Surrogate-model predictions

wurtzite ZnO (P63mc), Zr on Zn's site next to interstitial Be
functional: ML-HSE06 hybrid DFT
pairing energy (positive = bound) for Fermi energy at mid-gap: -1.77 eV

HfO2 (Pca21), Te on O's site next to interstitial Fe
functional: ML-estimated HSE06 hybrid DFT
pairing energy (positive = bound) for (Te_O–Fe_i)⁰ formed from Te_O⁰ + Fe_i⁰: 0.54 eV